Estimates, from a fitted model

Columns: ML-estimated Debye temperature [K]; ML-estimated coefficient of thermal conductivity [W/(m K)]; ML-estimated volume per atom [Å³/atom]; ML-estimated Young's modulus [GPa]; ML-estimated highest zone-center phonon frequency [cm⁻¹]
Mo4Nd2Li3Si3: 318 7.2 17.69 118 478
In2AgCu: 201 62 19.16 66 180
EuGe12Fe4: 354 5.3 16.37 151 299
Rb0.8Cs0.2Cl: 163 1.19 36.3 20.2 132
LuO2: 401 6.8 12.09 210 799
CuGeNi: 345 33.7 12.44 144 272
Co6W6N: 394 4.92 12.44 365 485
PNiSn: 347 21.0 16.38 142 350
ZrF3: 310 13.8 16.37 68 578
Cr2O12Pt3Si3: 498 7.2 10.59 223 949
Ho3In5: 194 16.0 24.9 71 161
As3NaSn3: 198 5.5 26.7 42.7 238
Zr4Bi2O: 215 2.46 20.7 117 412
Mn2.8Sn1.2: 276 3.67 16.27 101 238
CrSnTe3: 181 1.20 28.8 41.0 249
Bi3ClLaO9Sb: 265 1.03 16.06 90 771
FeNdPd4: 264 17.8 16.86 127 229
Pt2Zr: 248 14.3 17.01 177 186
BiNdOSSe: 217 1.24 22.8 80 441
CrTb2 (P63/mmc): 189 2.26 25.1 56 182
RhSi2Zr (Pbam): 465 9.1 15.28 253 433
AsPRh: 488 18.8 15.99 251 443
FeAu1.84Ag0.16Te2: 154 0.82 23.0 51 204
NiMg2Au: 268 83 15.83 92 292